{"formula": "Nb4GaAg", "sg": "P3m1", "xc": "ML-DFT-r2SCAN", "colour CIELAB (L*)": 80}
{"formula": "CdNiFe4O8", "sg": "R3m", "xc": "ML-r2SCAN+U", "predicted least direct gap slope with log volume [eV]": 1.7}